Estimated by a model fitted to DFT

When Re on Hf's site next to Si on Hf's site in HfZrO4 (Pc) (an ordered alloy) is calculated with ML-predicted HSE06 hybrid DFT, the binding energy for (Re_Hf-Si_Hf)⁺² from Re_Hf⁺² + Si_Hf⁰ (positive if bound) is 0.52 eV. We ran ML-HSE06 hybrid DFT on Mn on Al's site next to Ti on Al's site in θ-Al2O3 (C2/m) (remark: shallow levels aren't counted) and found that its charge-state transition level (0/+1) referenced to the VBM is 2.55 eV. When Zn at the Al position complexed with Cu in an interstitial position in zinc-blende AlAs is calculated with ML-predicted HSE06 hybrid DFT, the binding energy for Fermi energy at the conduction band edge (positive if bound) is 0.3 eV. When Ta at the La position complexed with Ta at the La position in A-La2O3 is calculated with surrogate HSE06 hybrid DFT, the binding energy for (Ta_La-Ta_La)⁰ from Ta_La⁰ + Ta_La⁰ (positive if bound) is 0.62 eV. We ran ML-estimated HSE06 hybrid DFT on Al at the Ga position complexed with Na at the Ga position in wurtzite GaN (remark: shallow levels aren't counted) and found that its charge-state transition level (-2/-1) referenced to the VBM is 1.13 eV. When Cu at the Ga position complexed with Mg at the Ga position in ZB GaAs is calculated with estimated HSE06 hybrid DFT (remark: shallow levels aren't counted), the charge-state transition level (-2/-1) referenced to the VBM is 0.43 eV. When Na on Si's site next to interstitial Li in alpha-quartz SiO2 (P3221) is calculated with ML-predicted HSE06 hybrid DFT (remark: shallow levels aren't counted), the charge-state transition level (0/+1) under the CBM is 6.74 eV. When B at the Si position complexed with Mo at the Zr position in zircon-type ZrSiO4 is calculated with ML-estimated HSE06 hybrid DFT, the binding energy for (B_Si-Mo_Zr)⁰ from B_Si⁻¹ + Mo_Zr⁺¹ (positive if bound) is 0.58 eV. When Cr in an interstitial position complexed with H in an interstitial position in 4H-SiC (#186) is calculated with surrogate HSE06 hybrid DFT (remark: shallow levels aren't counted), the charge-state transition level (-1/0) referenced to the VBM is 3.13 eV. We ran estimated HSE06 hybrid DFT on Cl at the O position complexed with C in an interstitial position in β-Ga2O3 (#12) and found that its binding energy for Fermi level at the host's own trapped hole's level (positive if bound) is -1 eV. We ran ML-HSE06 hybrid DFT on Ca at the Al position complexed with Se at the O position in rhombohedral LaAlO3 (#167) (remark: shallow levels aren't counted) and found that its charge-state transition level (+3/+5) referenced to the VBM is 0.48 eV. We ran estimated HSE06 hybrid DFT on Cd at the Zn position complexed with Na in an interstitial position in cubic ZnS and found that its binding energy for Fermi energy at mid-gap (positive if bound) is 0.12 eV. When Hf_i diffusion in ordered zinc-blende InGaAs2 (#115) (q=+1) is calculated with surrogate r2SCAN meta-GGA, the migration barrier is 1.17 eV. We ran surrogate HSE06 hybrid DFT on Ga at the Y position complexed with S at the O position in C-type Y2O3 (remark: shallow levels aren't counted) and found that its charge-state transition level (-2/0) referenced to the VBM is 5.11 eV. When Zn on a lattice site complexed with a native C interstitial in C (#227) is calculated with ML-estimated HSE06 hybrid DFT (remark: shallow levels aren't counted), the charge-state transition level (-2/-1) under the CBM is 1.12 eV. We ran estimated HSE06 hybrid DFT on B on a lattice site complexed with Ga on a lattice site in Si-I (remark: shallow levels aren't counted) and found that its charge-state transition level (-1/0) referenced to the VBM is 0.21 eV. We ran ML-predicted r2SCAN meta-GGA on Y_i diffusion in monoclinic ZrO2 (#14) (q=+3) and found that its migration barrier is 2.18 eV. When C on In's site next to C on In's site in zinc-blende InP (F-43m) is calculated with estimated HSE06 hybrid DFT, the binding energy for (C_In-C_In)⁺² from C_In⁺¹ + C_In⁺¹ (positive if bound) is 0.24 eV. When La migration by the interstitial mechanism in LiTaO3 (R3c) (rhombohedral, charge +3) is calculated with estimated HSE06 hybrid DFT, the migration barrier is 3.28 eV. We ran surrogate HSE06 hybrid DFT on Mo at the W position complexed with Re at the W position in 2H-WSe2 (#194) and found that its binding energy for neutral defects (positive if bound) is -0.12 eV. When Sc at the Al position complexed with O in an interstitial position in wurtzite AlN (#186) is calculated with estimated HSE06 hybrid DFT, the binding energy for (Sc_Al-O_i)⁰ from Sc_Al⁰ + O_i⁰ (positive if bound) is 0.52 eV. When F at the O position complexed with Si at the O position in wurtzite ZnO is calculated with ML-predicted HSE06 hybrid DFT (remark: shallow levels aren't counted), the charge-state transition level (+3/+5) referenced to the VBM is 0.1 eV. When a vacancy on the O sublattice complexed with H in an interstitial position in fluorite CeO2 is calculated with ML-estimated HSE06 hybrid DFT, the binding energy for (V_O-H_i)⁺³ from V_O⁺² + H_i⁺¹ (positive if bound) is -0.02 eV. We ran estimated HSE06 hybrid DFT on La at the Hf position complexed with Mo at the Hf position in monoclinic HfO2 (#14) (remark: shallow levels aren't counted) and found that its charge-state transition level (-2/-1) under the CBM is 0.93 eV.